Estimates for ideal, clean interfaces

the SnS(100) [Pnma]/VFeSb(110) [F-43m] interface was studied in ML-estimated r2SCAN+rVV10, where its work of separation equals 1.29 J/m². the Sb(01-15) [R-3m]/TiAl(101) [P4/mmm] interface was studied in ML-estimated r2SCAN+rVV10, where its work of separation equals 1.73 J/m². the Ta2B(101) [I4/mcm]/VIr3(100) [Pm-3m] interface was studied in ML-estimated r2SCAN+rVV10, where its work of separation equals 5.55 J/m². Pm-3m PrMg(111) on P63/mmc Ti2AlC(0001) was studied in ML-estimated r2SCAN+rVV10, where its work of separation equals 2.57 J/m². Within ML-estimated r2SCAN+rVV10, the Nb3B2(100) [P4/mbm]/YNi2(100) [Fd-3m] interface is found to have a work of separation of 4.24 J/m². Within ML-estimated r2SCAN+rVV10, the Pt2Si3(0001) [P6_3/mmc]/CuAu3(111) [Pm-3m] interface is found to have a work of separation of 2.34 J/m². Within ML-estimated r2SCAN+rVV10, the NbSi2(0001) [P6_222]/As2Se3(010) [P2_1/c] interface (remark: this method failed a lab check: work of separation) is found to have a work of separation of 1.17 J/m². the TaN(10-10) [P-6m2]/Zn2SnO4(001) [Imma] [spinel (100)] interface was studied in ML-estimated r2SCAN+rVV10 (remark: this method failed a lab check: work of separation), where its work of separation equals 1.8 J/m². the ZrAl3(001) [I4/mmm]/GaN(100) [F-43m] interface was studied in ML-estimated r2SCAN+rVV10 (remark: this method failed a lab check: work of separation), where its work of separation equals 4.1 J/m². Within ML-estimated r2SCAN+rVV10, the Pd4Se(100) [P-42_1c]/LaYO3(110) [Pnma] interface (remark: this method failed a lab check: work of separation) is found to have a work of separation of 1.46 J/m². the Ge2ON2(110) [Cmc2_1]/GeSe(001) [Pnma] interface was studied in ML-estimated r2SCAN+rVV10, where its work of separation equals 0.89 J/m². Within ML-estimated r2SCAN+rVV10, the V2AlC(0001) [P6_3/mmc]/Pd2Ge(11-21) [P-62m] interface is found to have a work of separation of 4.3 J/m². Within ML-estimated r2SCAN+rVV10, P63/mmc Be(0001) on R-3m GeSb2Te4(0001) (remark: this method failed a lab check: work of separation) is found to have a work of separation of 0.37 J/m². the NiAl(110) [Pm-3m]/TaO2(110) [P4_2/mnm] interface was studied in ML-estimated r2SCAN+rVV10, where its work of separation equals 1.57 J/m². the Ni3P(110) [I-4]/TaN(11-20) [P-62m] interface was studied in ML-estimated r2SCAN+rVV10, where its work of separation equals 2.24 J/m². Within ML-estimated r2SCAN+rVV10, the Pt(111) [Fm-3m]/Bi2MgO6(101) [P4_2/mnm] interface (remark: this method failed a lab check: work of separation) is found to have a work of separation of 2.63 J/m². Within ML-estimated r2SCAN+rVV10, the ThGe(100) [Fm-3m]/InP(100) [F-43m] interface (remark: this method failed a lab check: work of separation) is found to have a work of separation of 1.64 J/m². the CaWO4(101) [I4_1/a]/MgB7(001) [Imma] interface was studied in ML-estimated r2SCAN+rVV10, where its work of separation equals 1.13 J/m². Within ML-estimated r2SCAN+rVV10, the CuTe(001) [Pmmn]/NaInS2(10-11) [R-3m] interface (remark: this method failed a lab check: work of separation) is found to have a work of separation of 0.23 J/m². Ir(111) on Ta2B(101) (CuAl2 structure) was studied in ML-estimated r2SCAN+rVV10 (remark: this method has passed no lab check, and failed one on pairs that react), where its work of separation equals 5.41 J/m². the In(101) [I4/mmm]/TbHg(111) [Pm-3m] interface was studied in ML-estimated r2SCAN+rVV10, where its work of separation equals 2.01 J/m². Within ML-estimated r2SCAN+rVV10, the TiB2(10-12) [P6/mmm]/Cu2ZnSiTe4(110) [I-42m] interface (remark: this method failed a lab check: work of separation) is found to have a work of separation of 2.21 J/m². Os(0001) bonded to Na2O(110) (antifluorite structure) was studied in ML-estimated r2SCAN+rVV10 (remark: this method failed a lab check: a work of adhesion's change between two substrates), where its work of separation equals 1.19 J/m². Cmce Ga(001) on P63/mcm Zr5Si3(10-11) was studied in ML-estimated r2SCAN+rVV10, where its work of separation equals 2.83 J/m².